Surrogate-model predictions for possibly hypothetical materials (not simulated directly)

The (0001) surface of Cs2InAlF6 [R-3m] was studied in ML-r²SCAN+rVV10, where its surface energy γ equals 0.20 J m⁻².
Al4VSiO10 [Pna21] was studied in ML-r²SCAN+U (remark: without LO-TO splitting), where its maximum zone-center phonon frequency (no LO-TO splitting) equals 1062 1/cm.
the interface of BaSnO3 with BiScO3 on GdScO3(001) was studied in an ML model of a dielectric-dependent hybrid+SOC (remark: this method failed a lab check), where its barrier height for holes going from BaSnO3 to BiScO3 equals -1.54 eV.
Within ML-r²SCAN+rVV10, amorphous W72Ga14Zn14 oxide (remark: a learned potential made the glass) is found to have a Young's modulus of 40.0 GPa.